Surrogate-model predictions for materials that may not exist (not calculations).

- AgCd₂GaS₄ (I4̄2m), Fe_Cd center: ML-r2SCAN with HSE06 band edges (remark: further charges may be stable) trap level E_t − E_v (+/0) 0.77 eV
- Cd₄B₆CrO₁₆ (I4̄3m), Vac_O center: ML-DD-RSH-CAM (remark: further charges may be stable) trap level E_t − E_v (+/0) 4.07 eV
- BaZn2O3 (Immm), N on O's site: ML-hybrid DFT (HSE06) (remark: further charges may be stable) trap level E_t − E_v (+/0) 0.54 eV
- tetragonal InCuCdSiTe4 (I-4, #82), substitutional Er on the Cu site: ML-r2SCAN+rVV10 with HSE06 band edges (remark: further charges may be stable; 4f levels left out) trap level E_t − E_v (+/0) 0.99 eV
- Cu2MgSnTe4 (I-42m), Fe on Sn's site: ML-r2SCAN+rVV10 with HSE06 band edges (remark: further charges may be stable) trap level E_t − E_v (+/0) 0.12 eV
- Ga3AlAs4 (P-43m), As on Al's site: ML-DD-RSH-CAM (remark: further charges may be stable) trap level E_t − E_v (+/0) 1.15 eV
- SrSiAs₂ (C2/c), Vac_As center: ML-r2SCAN+rVV10 with HSE06 band edges (remark: further charges may be stable) trap level E_t − E_v (+/0) 0.83 eV
- K₂Cr₂SnS₆ (C2/m), Te_S center: ML-hybrid DFT (HSE06) (remark: further charges may be stable) trap level E_t − E_v (+/0) 0.43 eV